{"formula": "tetragonal GaPt4S", "sg": "P4/mmm", "xc": "ML-r2SCAN", "ρλ figure of merit along the worst transport axis [×10⁻¹⁶ Ω m²]": 19}
{"formula": "tetragonal PtCo2Hf3", "sg": "P4/mmm", "xc": "ML-r2SCAN", "ρλ figure of merit along the worst transport axis [×10⁻¹⁶ Ω m²]": 33}
{"formula": "tetragonal CuNbSr", "sg": "P4/nmm", "xc": "ML-r2SCAN", "ρλ figure of merit along the worst transport axis [×10⁻¹⁶ Ω m²]": 67}
{"formula": "tetragonal In4AgPt3La2", "sg": "P-4m2", "xc": "ML-r2SCAN", "ρλ figure of merit along the worst transport axis [×10⁻¹⁶ Ω m²]": 30}
{"formula": "orthorhombic ZrZnCa2", "sg": "Amm2", "xc": "ML-r2SCAN", "ρλ figure of merit along the worst transport axis [×10⁻¹⁶ Ω m²]": 57}
{"formula": "orthorhombic Ir3Mg5Y2", "sg": "Cmc21", "xc": "ML-r2SCAN", "ρλ figure of merit along the worst transport axis [×10⁻¹⁶ Ω m²]": 37}
{"formula": "orthorhombic BaMgSi3Ni15", "sg": "Cmmm", "xc": "ML-r2SCAN", "ρλ figure of merit along the worst transport axis [×10⁻¹⁶ Ω m²]": 29}
{"formula": "Sr4In2Si2Ag3Au4", "sg": "Pm", "xc": "ML-r2SCAN", "ρλ figure of merit along the worst transport axis [×10⁻¹⁶ Ω m²]": 43}
{"formula": "Fe2Co3Pt2", "sg": "C2/m", "xc": "ML-r2SCAN", "ρλ figure of merit along the worst transport axis [×10⁻¹⁶ Ω m²]": 13}
{"formula": "monoclinic Sn2CdAs3", "sg": "Cc", "xc": "ML-r²SCAN+rVV10", "ρλ figure of merit along the worst transport axis [×10⁻¹⁶ Ω m²]": 53}
{"formula": "tetragonal Ir4LiGd2Si3", "sg": "P-4m2", "xc": "ML-r2SCAN", "ρλ figure of merit along the worst transport axis [×10⁻¹⁶ Ω m²]": 25}
{"formula": "rhombohedral PdSrCaSi", "sg": "R3m", "xc": "ML-r²SCAN+rVV10", "ρλ figure of merit along the worst transport axis [×10⁻¹⁶ Ω m²]": 53}
{"formula": "Zr6C2N", "sg": "P-31m", "xc": "ML-r2SCAN", "ρλ figure of merit along the worst transport axis [×10⁻¹⁶ Ω m²]": 20}
{"formula": "tetragonal IrRu2MgC", "sg": "P4/mmm", "xc": "ML-r2SCAN", "ρλ figure of merit along the worst transport axis [×10⁻¹⁶ Ω m²]": 12}
{"formula": "triclinic Au3Ru6Pd26Zn27Tl6", "sg": "P1", "xc": "ML-r2SCAN", "ρλ figure of merit along the worst transport axis [×10⁻¹⁶ Ω m²]": 33}
{"formula": "monoclinic Sn3KY3", "sg": "C2/m", "xc": "ML-r2SCAN", "ρλ figure of merit along the worst transport axis [×10⁻¹⁶ Ω m²]": 84}
{"formula": "trigonal Rh3Pd23Cu3Tl3", "sg": "P-3", "xc": "ML-r2SCAN", "ρλ figure of merit along the worst transport axis [×10⁻¹⁶ Ω m²]": 19}
{"formula": "Sr2ScNi3As4", "sg": "P-4m2", "xc": "ML-r2SCAN", "ρλ figure of merit along the worst transport axis [×10⁻¹⁶ Ω m²]": 100}
{"formula": "tetragonal RuCo2Ta", "sg": "P4/mmm", "xc": "ML-r2SCAN", "ρλ figure of merit along the worst transport axis [×10⁻¹⁶ Ω m²]": 11}
{"formula": "tetragonal Ni4Nb3Sn", "sg": "P4/mmm", "xc": "ML-r2SCAN", "ρλ figure of merit along the worst transport axis [×10⁻¹⁶ Ω m²]": 16}
{"formula": "hexagonal AlRhTh", "sg": "P63mc", "xc": "ML-r2SCAN", "ρλ figure of merit along the worst transport axis [×10⁻¹⁶ Ω m²]": 25}
{"formula": "monoclinic GePdSb", "sg": "P2/m", "xc": "ML-r2SCAN", "ρλ figure of merit along the worst transport axis [×10⁻¹⁶ Ω m²]": 26}
{"formula": "rhombohedral Ni6Co12Ca", "sg": "R-3m", "xc": "ML-r2SCAN", "ρλ figure of merit along the worst transport axis [×10⁻¹⁶ Ω m²]": 15}
{"formula": "tetragonal In3Ni12Fe", "sg": "P4/mmm", "xc": "ML-r2SCAN", "ρλ figure of merit along the worst transport axis [×10⁻¹⁶ Ω m²]": 21}
{"formula": "Rh2Ni3Ir5", "sg": "C2/m", "xc": "ML-r2SCAN", "ρλ figure of merit along the worst transport axis [×10⁻¹⁶ Ω m²]": 11}
{"formula": "tetragonal Ca12Ga10As2PdAu2", "sg": "I4mm", "xc": "ML-r2SCAN", "ρλ figure of merit along the worst transport axis [×10⁻¹⁶ Ω m²]": 115}
{"formula": "tetragonal Al5Pd4Hf", "sg": "P4/mmm", "xc": "ML-r2SCAN", "ρλ figure of merit along the worst transport axis [×10⁻¹⁶ Ω m²]": 19}
{"formula": "orthorhombic Zn2Ag3", "sg": "Pnma", "xc": "ML-r2SCAN", "ρλ figure of merit along the worst transport axis [×10⁻¹⁶ Ω m²]": 13}
{"formula": "Mn3Zn2SbSe2", "sg": "P4/nmm", "xc": "ML-r²SCAN+rVV10", "ρλ figure of merit along the worst transport axis [×10⁻¹⁶ Ω m²]": 225}
{"formula": "tetragonal Ir5CrV4", "sg": "P4/mmm", "xc": "ML-r2SCAN", "ρλ figure of merit along the worst transport axis [×10⁻¹⁶ Ω m²]": 15}
{"formula": "monoclinic Os4O6I", "sg": "C2/m", "xc": "ML-r²SCAN+rVV10", "ρλ figure of merit along the worst transport axis [×10⁻¹⁶ Ω m²]": 121}
{"formula": "tetragonal BiIn3Pt", "sg": "P42/mnm", "xc": "ML-r²SCAN+rVV10", "ρλ figure of merit along the worst transport axis [×10⁻¹⁶ Ω m²]": 22}